About these data: all values are estimated by a machine-learned model of the named method and are neither calculated nor measured. Some random noise has been added.

The entry for a defect pair of an Au interstitial defect and O substituting for Si in zincblende Si0.5Ge0.5 (ordered mixed crystal) records the ML-estimated DFT-HSE06 binding energy (positive if they attract) (between neutral defects) as 1.9 eV.
Method: ML-estimated DFT-HSE06; property: binding energy Eb for neutral defects (positive means attraction); structure: interstitial Cr next to interstitial F in zinc-blende SiGe (F-43m, an ordered alloy); value: about 0.7 eV.
Within ML-estimated DFT-HSE06, the interstitial trapping energy (energy before capture minus energy after, neutral charge states throughout) for the defect in diamond-cubic Ge made by adding Mn at an interstitial site to a vacancy whose nearest neighbours include two C comes to 4.54 eV.
With the ML-estimated DFT-HSE06 functional, the stepwise interstitial binding energy for the S3V complex in diamond-cubic Ge (Fd-3m) with one Ru atom in an interstitial position attached (remark: all defects neutral) works out to 2.2 eV.
Property: pair binding energy (> 0 is attractive) for neutral defects; system: the niobium–silver complex (Nbᵢ–Ag_Ge) in α-germanium; ML-estimated DFT-HSE06 value: 1.7 eV.
